Formula	Space group	System	Theory	Remark	Result
Ga$_5$As$_3$S$_3$	Pmm2	S-site vacancy, at the chemical potential limit most favorable to the defect	ML-r²SCAN with HSE06 band edges	further charges may be stable	formation energy ΔE$_f$ with the Fermi level at the center of the bandgap 1.08 eV
MgRu$_8$Be$_7$F$_{48}$	Fm$\bar{3}$m	-	ML-PBE0	-	estimated band gap 3.02 eV
amorphous aluminum boron oxynitride (B/(Al+B) = 0.06, N/(N+O) = 0.5)	-	-	ML-r²SCAN with HSE06's shift	a learned potential made the glass; this method failed a lab check	estimated optical band gap (Tauc) 4.28 eV
Lu$_3$AlO$_6$	Ia$\bar{3}$	-	ML-r2SCAN meta-GGA	-	shear modulus 76 GPa
Ba3GaCu4Sn9	R-3m	(10-11) surface	ML-RPBE	-	*OH adsorption energy ΔE from RPBE -0.56 eV
ZnCu$_5$NiRh	R3m	-	ML-r2SCAN meta-GGA	-	unscreened plasma frequency 4.71 eV
crystalline Re3Ti on amorphous HfSiO4 with 2 O/nm² between them	-	-	ML-r2SCAN meta-GGA	a learned potential made the glass	work per unit area to separate the interface without relaxation 1.84 J m⁻²
cobalt chromite	Fd$\bar{3}$m	-	ML-r²SCAN+U	without LO-TO splitting	ω$_{max}$(Γ) 679 1/cm
Ba$_3$La$_2$CaSi	Imm2	-	ML-r2SCAN meta-GGA	-	incompressibility 16.6 GPa
YAsSe$_4$	P$\bar{1}$	-	ML-r²SCAN+rVV10	-	estimated band gap 1.01 eV
Nb2Zn3Cr8Te3O26	I212121	-	ML-HSE06 hybrid DFT	-	estimated band gap 2.90 eV
(100) KSb surface	P2$_1$/c	-	ML-RPBE	-	H adsorption energy (RPBE) 0.75 eV
InAlAs (In content 37.5%)–MgSeTe (Te content 25%) heterointerface on a (110) GaSb substrate	-	-	ML-HSE06 + SOC	this method failed a lab check	conduction-band offset (MgSe$_{0.75}$Te$_{0.25}$ minus In$_{0.375}$Al$_{0.625}$As) 0.67 eV
(001) zirconyl carbonate surface	P2$_1$/m	from the bulk band edges	ML-HSE06 hybrid DFT	-	ionization energy 9.26 eV
CrZn$_3$P$_4$	I$\bar{4}$2m	-	ML-HSE06 with spin-orbit coupling	-	estimated band gap 0.26 eV
(104) Co$_4$AlGe$_3$ surface	P4/mmm	-	ML-r2SCAN meta-GGA	-	γ$_{surf}$ 1.27 J m⁻²
RbFrNbCl$_6$	P$\bar{3}$1c	-	ML-r²SCAN+rVV10	-	hole eff. mass 20.8 m_e
Y$_2$O$_3$(110) [Ia$\bar{3}$] on top of BaSrTi$_2$O$_6$(100) [I4mm] [perovskite (110)]	-	-	ML-r²SCAN+rVV10 with HSE06 band edges	-	valence-band offset (Y$_2$O$_3$ minus BaSrTi$_2$O$_6$) -0.21 eV
SrMg(OH)$_4$·H$_2$O	P$\bar{1}$	-	ML-HSE06 hybrid DFT	-	estimated band gap 5.91 eV
amorphous germanium-tellurium-selenium-sulfur (27 at.% Ge, 36 at.% Te, 21 at.% Se and 16 at.% S)	-	-	ML-r²SCAN+rVV10	a learned potential made the glass	ΔE$_{form}$ -0.09 eV per atom
Rb$_6$Ca$_{12}$Sb$_2$As$_6$O$_9$	Pbcn	-	ML-r²SCAN and r²SCAN+rVV10	-	optical dielectric constant 5.32
MoN(10$\bar{1}$0) [P6$_3$mc] on top of TiSi$_2$(010) [Fddd]	-	-	ML-r²SCAN+rVV10	this method failed a lab check	work of separation 3.14 J m⁻²
a-W$_{16.4}$Zn$_{9.7}$Ba$_{7.4}$O$_{66.4}$	-	-	ML-r²SCAN+rVV10	a learned potential made the glass	mass density ρ$_m$ 5.95 g/cc
Ca3MgGe2O8	P21/c	-	ML-r²SCAN+U and HSE06	-	ε$_s$ 12.3